# Estimates from a network trained on simulations for real and hypothetical materials (not calculations)

AgNaS (space group P6₃/mmc, no. 194) | ML-HSE06 | predicted minimum direct energy gap 1.32 eV
KY7Cl12 (space group Pm) | ML-HSE06 | predicted minimum direct energy gap 1.07 eV